Surrogate-model predictions

## Sr2Si(100) [Pnma] with a MoTe2(0001) [P63/mmc] overlayer
ML-r²SCAN+rVV10 results
work of separation (WoS): 0.65 J/m2

## BaAg5(10-10) [P6/mmm] with an Au(111) [Fm-3m] overlayer
ML-r²SCAN+rVV10 results
work of separation (WoS): 2.05 J/m2

## Sn(100)/KBr(001)
ML-r²SCAN+rVV10 results
remark: this method failed a lab check: a work of adhesion's change between two substrates
interfacial cleavage energy: 0.31 J/m2

## Fm-3m CoSi2(111) on I41/a CaZnF4(112)
ML-r²SCAN+rVV10 results
remark: this method failed a lab check: work of separation
work of separation (WoS): 1.06 J/m2